Surrogate-model predictions

monoclinic hafnium oxide, complex of a Sr dopant on a Hf site and a Cu dopant on a Hf site (Sr_{Hf}–Cu_{Hf}) by ML-estimated HSE → binding energy (positive if they attract) (Cu_Hf(-1) + Sr_Hf(0) → Cu_Hf–Sr_Hf(-1)) 1.65 eV